# Output of a DFT surrogate

[ML-DFT (r2SCAN)] Cs3Al3OSe4S in P-1: mh* = 5.1 m₀